Approximate values: calculated results with some random noise added.

The approximate r2SCAN prediction for the free energy of segregation to grain boundaries of the Au(Sc) alloy at 750 K is about -0.29 eV.
Within approximate r2SCAN, the free energy of segregation to grain boundaries for the Pd(Os) alloy at 500 K comes to -0.6 eV.
When the Pd(O) alloy at 750 K is treated with approximate r2SCAN, the free energy of segregation to grain boundaries is -0.51 eV.
Our approximate r2SCAN estimate of the free energy of segregation to grain boundaries for Ru in Pd at 800 K is 0.03 eV.
This section concerns C in Mo at 500 K, whose free energy of segregation to grain boundaries in approximate r2SCAN is about -2.20 eV.
The free energy of segregation to grain boundaries obtained with approximate r2SCAN for the Al(Be) alloy at 700 K is -0.6 eV.
The entry for the W(Mg) alloy at 900 K records the approximate r2SCAN free energy of segregation to grain boundaries as -0.75 eV.
Question: For the Pt(Ir) alloy at 450 K, what is the free energy of segregation to grain boundaries in approximate r2SCAN? Answer: -0.07 eV.
In approximate r2SCAN, the free energy of segregation to grain boundaries associated with the Co(Mg) alloy at 400 K is about -0.42 eV.
This section concerns the Ag(As) alloy at 400 K, whose free energy of segregation to grain boundaries in approximate r2SCAN is about -0.18 eV.
The free energy of segregation to grain boundaries for the Ti(In) alloy at 750 K, according to approximate r2SCAN, is -0.02 eV.
Within the approximate r2SCAN approximation, the free energy of segregation to grain boundaries for the Au(Ba) alloy at 550 K takes the value -1.57 eV.
As for Ge in Ru at 800 K, the free energy of segregation to grain boundaries with approximate r2SCAN comes out at -0.91 eV.
